Rough figures, taken from calculations and perturbed at random.

Evaluating the lowest energy found relative to the nearest pair (charge +1, 5.45 Å apart) for a complex of a substitutional Ge impurity and a substitutional As impurity (Ge<sub>Si</sub>–As<sub>Si</sub>) in elemental silicon with approximate DFT (r2SCAN) gives about -0.12 eV.
The approximate DFT (r2SCAN) lowest energy found relative to the nearest pair (charge +1, 4.51 Å apart) for a complex of F replacing O and Al replacing Y (F<sub>O</sub>–Al<sub>Y</sub>) in cubic yttrium(III) oxide (Ia-3, no. 206) is about 0.57 eV.
Based on approximate DFT (r2SCAN), the lowest energy found relative to the nearest pair (charge +2, 4.31 Å apart) for Ti on Zr's site next to a vacancy of O in monoclinic ZrO2 (P21/c) is estimated at about 0.36 eV.
For Si on Al's site next to a vacancy of O in α-Al2O3 (R-3c) (remark: Si_Al–v_O can rearrange into a lower defect), we find the approximate DFT (r2SCAN) lowest energy found relative to the nearest pair (charge +3, 3.22 Å apart) to be about 0.14 eV.
The lowest energy found relative to the nearest pair (charge 0, 4.83 Å apart) that approximate DFT (r2SCAN) assigns to a complex of In replacing Sn and F replacing O (In<sub>Sn</sub>–F<sub>O</sub>) in rutile tin(IV) oxide (P4<sub>2</sub>/mnm, no. 136) is about 0.5 eV.
When C on O's site next to Zr on Hf's site in HfO2 (Pca21) is treated with approximate DFT (r2SCAN), the lowest energy found relative to the nearest pair (charge -2, 4.47 Å apart) is about 0.41 eV.
As for a complex of N replacing O and F replacing O (N<sub>O</sub>–F<sub>O</sub>) in anatase (titanium(IV) oxide), the lowest energy found relative to the nearest pair (charge 0, 3.73 Å apart) with approximate DFT (r2SCAN) comes out at about -0.10 eV.
As for a complex of C replacing N and Al replacing Si (C<sub>N</sub>–Al<sub>Si</sub>) in sinoite (disilicon dinitride oxide), the lowest energy found relative to the nearest pair (charge -2, 3.9 Å apart) with approximate DFT (r2SCAN) comes out at about -1.00 eV.
